Estimated by a model fitted to DFT

Crystal & Method & Remark & Separation work [J m-2] \\
\hline
B2 TiTc(100) grown on TiO₂(100) (P4₂/mnm) & ML-estimated r²SCAN+rVV10 & this method failed a lab check: work of separation & 2.41 \\
cubic TiN(100) grown on cubic PbS(111) & ML-estimated r²SCAN+rVV10 & this method failed a lab check: work of separation & 0.47 \\
C40 TaGe₂(10-10) grown on rhombohedral AlF₃(10-14) & ML-estimated r²SCAN+rVV10 & this method failed a lab check: work of separation & 1.1 \\
fluorite-type NiSi₂(110) grown on hexagonal Dy(10-10) & ML-estimated r²SCAN+rVV10 & - & 3.46 \\
Fd-3m NdPt2(100) on I4/mmm Na2HgO2(001) & ML-estimated r²SCAN+rVV10 & this method failed a lab check: work of separation & 1.32 \\
cubic Nb₃Pt(110) grown on rhombohedral Sb₂TeSe₂(0001) & ML-estimated r²SCAN+rVV10 & this method failed a lab check: work of separation & 2.67 \\
tetragonal TaAs(101) grown on hexagonal BaAg₅(10-10) & ML-estimated r²SCAN+rVV10 & - & 2.02 \\
P63mc ZnO(11-20) on Fm-3m K2Te(111) & ML-estimated r²SCAN+rVV10 & - & 0.49 \\
hcp Er(0001) grown on cubic ZrN(100) & ML-estimated r²SCAN+rVV10 & - & 2.4 \\
Pm-3m LuMg(110) on Pnma PtSi(101) & ML-estimated r²SCAN+rVV10 & - & 3.47 \\
P42/mnm RuO2(100) on F-43m YNiSb(110) & ML-estimated r²SCAN+rVV10 & this method failed a lab check: work of separation & 2.91 \\
Fm-3m PbSe(110) on Fd-3m Bi2Sn2O7(110) & ML-estimated r²SCAN+rVV10 & - & 0.41 \\